Machine-learning estimates for possibly hypothetical materials:

ML-r²SCAN+rVV10 run on TiTa2S6 in C2/m finished: reflectance at 633 nm = 44 %
ML-r2SCAN run on SrPdCuGa2 in P4/nmm finished: reflectance at 633 nm = 74 %